## NaInSe2(10-10) surface (space group R-3m)
ML-r2SCAN results
ionization potential: 5.75 eV

## LaPaGe2O8(110) surface (space group I-4m2)
ML-r²SCAN+rVV10 results
ionization potential: 7.06 eV

## Lu16O16TeS7(40-1) surface (space group C2/m)
ML-r2SCAN results
ionization potential: 4.72 eV

## Li2CdSiS4(010) surface (space group Pmn2_1)
ML-r²SCAN+rVV10 results
ionization potential: 6.14 eV

## Rb4Ca3Hf4Al2PtO18(23-1) surface (space group P-1)
ML-r2SCAN results
ionization potential: 4.00 eV

## C10H6OS2(001) surface (space group P2_12_12_1)
ML-r²SCAN+rVV10 results
ionization potential: 5.19 eV

## TiO(SO4) (space group P4122), (112) surface
ML-r2SCAN results
ionization potential: 8.72 eV

## NiBeVSi2S7(10-10) surface (space group P6_1)
ML-r2SCAN results
ionization potential: 5.45 eV